Surrogate-model predictions

Compound  Space group  System  Theory  Remark  Result
silicon  -  Be replacing a Si atom paired with substitutional Ga on the Si sublattice  ML-estimated HSE06  shallow levels aren't counted  ε(-2/-3) − E_V 0.95 eV
3C-SiC  F-43m  H_i defect as a nearest neighbour of Ge at a site normally held by Si  surrogate HSE06  shallow levels aren't counted  transition level above valence band (+1/-1) 1.85 eV